Approximate values from a learned model for real and hypothetical materials.

GaSb₀.₈₇₅As₀.₁₂₅/Ga₀.₆₂₅Al₀.₃₇₅Sb heterojunction, (110) orientation, at the in-plane lattice constant of Ge
functional: ML-HSE06 + SOC
remark: this method failed a lab check
CBO (Al₀.₃₇₅Ga₀.₆₂₅Sb − GaAs₀.₁₂₅Sb₀.₈₇₅): -0.05 eV

CsRb3Au6S5 (P31m)
functional: ML-r2SCAN
electronic contribution to the dielectric constant from r2SCAN: 4.34

Mo₃₁PO₄₈ (R3, No. 146)
functional: ML-r²SCAN+U
heat of formation: -1.93 eV atom⁻¹

Mg₈Pd₂Si(201̄) (C2/m, No. 12)
functional: ML-r2SCAN
work function φ: 3.50 eV

Li₃Be₂ZnAs₃ (P3m1, No. 156)
functional: ML-r2SCAN
predicted band gap Eg: 1.19 eV

La0.5Bi0.5Al0.75Sc0.25O3/LaGa0.5Sc0.5O3 on SrTiO3(001)
functional: an ML model of a dielectric-dependent hybrid + SOC
remark: this method failed a lab check
CBO (LaGa₀.₅Sc₀.₅O₃ − La₀.₅Bi₀.₅Al₀.₇₅Sc₀.₂₅O₃): 2.11 eV

Zr₃Sc₂Ge₂ (Immm, No. 71)
functional: ML-r2SCAN
bulk modulus K: 100 GPa

Cu with Bi in solid solution (500 K)
functional: ML-r2SCAN
Gibbs energy of GB segregation: -1.04 eV

RbFe(SeO₄)₂ (C2/m, No. 12)
functional: ML-r2SCAN
ion-clamped dielectric constant: 3.13

MnGa(PO₄)₂ (Pmn2₁, No. 31)
functional: ML-HSE06
ion-clamped dielectric constant: 3.01

S-Se-As glass (25 at.% Se and 16 at.% As, balance S)
functional: ML-r²SCAN with HSE06's shift
remark: a learned potential made the glass; this method failed a lab check
predicted Tauc gap: 1.96 eV

Ca₂Zn₃Cu₆Ge₄Au₁₃ (R3m, No. 160)
functional: ML-HSE06
predicted band gap Eg: 0.00 eV

Te-Se-Sb-Bi glass (29 at.% Se, 28 at.% Sb and 8 at.% Bi, balance Te)
functional: ML-r2SCAN
remark: a learned potential made the glass
static relative permittivity εr: 38.5

BaIrH₅ (Pna2₁, No. 33), Ge_H
functional: ML-r²SCAN with HSE06 band edges
remark: further charges may be stable
charge-state transition level (+/0) referenced to the VBM: 1.56 eV

Be₇AlAsTe₇ (Pmm2, No. 25)
functional: ML-GW (G0W0@r²SCAN)
predicted band gap Eg: 2.82 eV

Hf₃OsH₄O₄ (P4/mmm, No. 123)
functional: ML-r²SCAN+rVV10
shear modulus μ: 94 GPa